Surrogate-model predictions for possibly hypothetical materials (not calculations)

RuAl(110) on AlF3(01−12) (rhombohedral trifluoride structure) | ML-r2SCAN+rVV10 (remark: this method failed a lab check) | W_sep 0.46 J/m2
Be2Ge2NP3 (C2), silicon replacing nitrogen | ML-r2SCAN with HSE06 band edges (remark: further charges may be stable) | acceptor ionization energy (0/-) 1.10 eV
film of Ni3B on 6H-SiC (0001) | ML-r2SCAN with HSE06 band edges (remark: this method failed a lab check) | n-type Schottky barrier 1.16 eV
ZnTe/AlAs heterostructure (substrate: Al0.6875Ga0.3125P0.625Sb0.375(110)) | ML-HSE06 + SOC (remark: this method failed a lab check) | hole barrier from ZnTe into AlAs 0.76 eV
Pd4PtP (Cmmm) | ML-r2SCAN | predicted VBM–CBM gap 0.00 eV
film of NbO on ZnTe (110) | ML-r2SCAN | specific interfacial energy -0.31 J/m2
Nd2AgBPBr7 (Cm) | ML-HSE06 | ε∞ 4.07
Ba2Pd5Au5 (Pmmm) | ML-r2SCAN | modulus of rigidity 40.6 GPa
Zn8Mo3WO20 (R3m) | ML-r2SCAN (remark: without LO-TO splitting) | highest Γ-point phonon frequency 986 cm^-1
Ni (111)–GaSe monolayer interface | ML-r2SCAN+rVV10 with HSE06 band edges (remark: this method failed a lab check) | n-type Schottky barrier 0.86 eV
P2Se3 (Pnma), (100) surface plane | ML-r2SCAN+rVV10 | ionization energy 5.23 eV
Mn2Co5Ir13 (Cm), (11-1) surface plane | ML-RPBE | DFT-RPBE OH adsorption energy -0.03 eV
MnSn4 (Ccce) | ML-r2SCAN | modulus of rigidity 23.5 GPa
BaMgGeSe4 (I-4) | ML-r2SCAN | ε_elec from r2SCAN 5.26
CaCu3O4 (Cm), interstitial copper | ML-DD-RSH-CAM (remark: further charges may be stable) | (+/0) CTL above the VBM 3.22 eV
CrH3 (C2/m) | ML-r2SCAN+U+rVV10 (remark: without LO-TO splitting) | highest Γ-point phonon frequency 2007 cm^-1
LaTa3O9 (C2/m), Ti on Ta's site, in the growth that favours it most | ML-r2SCAN with HSE06 band edges (remark: further charges may be stable) | formation energy ΔEf with the Fermi level at the center of the bandgap 0.52 eV
Na6SCl4 (P4/mnc) | ML-r2SCAN and r2SCAN+rVV10 | εs 6.23
non-crystalline gallium-antimony (97 at.% Ga and 3 at.% Sb) | ML-r2SCAN+rVV10 (remark: a learned potential made the glass) | formation energy 0.09 eV/atom
Hf (P63/mmc), P in dilute solid solution | ML-r2SCAN | heat of solution with respect to the pure elemental solute -0.81 eV
glassy silicon-antimony-sulfur (12 at.% Si, 18 at.% Sb and 70 at.% S) | ML-HSE06 (remark: a learned potential made the glass) | predicted electronic band gap ignoring tail states 2.60 eV
NiMg(CO3)2 (R-3m) | ML-HSE06 | ε∞ 2.92
Cs2HAsO4 (Cmc21) | ML-r2SCAN | modulus of rigidity 10.0 GPa
ZnPbO3 (C2/c), (Pb_Zn + Zn_Pb) defect complex, charge: 0 | ML-r2SCAN | E_f (close antisite pair) 1.00 eV
Ca3SiO5 (P63mc), hydrogen in an interstitial position | an ML model of the study of a defect (r2SCAN, against HSE06's band edges) (remark: further charges may be stable) | defect formation energy for a midgap Fermi level, minimized over the allowed atomic chemical potentials 0.83 eV
BaY2Te4 (Cm), at T = 300 K | ML-r2SCAN | lattice thermal conductivity κ_pure of isotopically pure material 1.43 W/(m K)
C5H5BF3NO (P-1) | ML-r2SCAN+rVV10 | predicted VBM–CBM gap 3.39 eV
GeAs4Se8 (F-43m) | ML-r2SCAN | εs 31.6
non-crystalline zirconium-titanium-iron-nickel (63 at.% Zr, 19 at.% Ti, 15 at.% Fe and 3 at.% Ni) | ML-r2SCAN (remark: a learned potential made the glass) | formation energy 0.08 eV/atom
Be2MnF6 (C2/c), F vacancy | ML-r2SCAN+rVV10 with HSE06 band edges (remark: further charges may be stable) | (+/0) CTL above the VBM 4.36 eV
HfSiO4 (100)–Ir (001) interface | ML-r2SCAN+rVV10 with HSE06 band edges | n-type Schottky barrier 3.27 eV
Ba2MgAl7 (C222) | ML-r2SCAN+rVV10 | incompressibility 52 GPa